# Values estimated by a neural network for real and hypothetical materials (not calculations)

Tb3As2N2 (space group P2_1/m); ML-DFT-r2SCAN; resistivity ρ at 300 K: 62 uOhm cm